Surrogate-model predictions for materials that may not exist.

Compound; Space group; Theory; Bulk elastic modulus [GPa]
WTa15; Pm-3m; ML-GGA-PBEsol; 212